Estimates from a network trained on simulations for materials that may not exist (not first-principles results):

With ML-r2SCAN+rVV10, we obtain for RbCa2Br5(100) surface (I4/mcm) a surface formation energy of 0.29 J/m2.